# Approximate values from a learned model for possibly hypothetical materials (not calculations)

Calculations on a neutral antimony vacancy in Sr2CrSbO6 [P2_1/c, monoclinic] (Sb-rich chemical potentials) with ML-r²SCAN+U yield a formation energy of 7.91 eV.

With ML-r²SCAN+rVV10, we obtain for a neutral sulfur vacancy in BiAlSBr4 [I-4, tetragonal] (S-rich chemical potentials) a formation energy of 2.28 eV.

With ML-DFT-r2SCAN, we obtain for P3SiO [Cmcm, orthorhombic] a phonon-limited resistivity at 300 K of 27.4 μΩ cm.

Calculations on Cu and Ba on each other's sites in BaCu3Ag3N [P63/mmc] (charge: 0) with ML-DFT-r2SCAN yield an energy to exchange two nearby atoms of 3.32 eV.

Calculations on SnNbO3 [R3m] with ML-r²SCAN+rVV10 yield a shear modulus of 39.9 GPa.

With ML-r²SCAN+rVV10, we obtain for Ag2PNbO6 [R3, rhombohedral] a bulk modulus of 104 GPa.

With ML-HSE06 + SOC, we obtain for the InAlP (In content 50%)/In0.25Al0.75As0.375P0.625 interface, (001) orientation, at the in-plane lattice constant of GaAs0.25P0.75 (remark: this method failed a lab check) an electron barrier from the first layer into the second of -0.06 eV.

With ML-r²SCAN+U, we obtain for Ni2MoO5 [P-1] a mean linear thermal expansion at 300 K of 9.0 ppm/K.

Calculations on Al2O3-SiO2-Y2O3-TiO2 glass (28.3 mol% Al2O3, 16.7 mol% Y2O3 and 8.7 mol% TiO2, balance SiO2) with an ML model of a learned potential yield a density of 3.28 g/cm³.

With ML-r²SCAN+U on a learned potential's paths, we obtain for Vac_Ca migration in calcium vanadium oxide (CaV4O9) [P4/n, tetragonal] (ion charge: 2, path: the easiest) a migration barrier of 4.44 eV.

With ML-DFT-r2SCAN, we obtain for calcium tungsten fluoride (CaW2F6) [P2_1/m, monoclinic] a bulk modulus of 40.6 GPa.

With ML-DFT-r2SCAN, we obtain for beryllium zinc selenide (BeZn3Se4) [P3m1, trigonal] a formation energy of -0.84 eV/atom.

With an ML model of the study of adsorption in HSE06 (starting from r²SCAN's structures), we obtain for a (110)-oriented surface of titanium technetium germanide (Ti2TcGe) [Fm-3m, cubic] an adsorption energy of H by HSE06 of -1.16 eV.

With ML-DFT-r2SCAN, we obtain for amorphous SiO2/HfO2 with a dipole layer of Mo oxide (3.6×10¹⁴ cations/cm²) (remark: a learned potential made the glass; this method failed a lab check; the HfO2 is largely crystalline) a threshold shift of -0.245 V.

With ML-DFT-r2SCAN, we obtain for mercury iridium lead oxide (HgIrPb3O7) [I4/mmm, tetragonal] a bulk modulus of 90 GPa.

Calculations on AgMgZnInS4 [I-4, tetragonal] with ML-r²SCAN+rVV10 yield a bulk modulus of 66 GPa.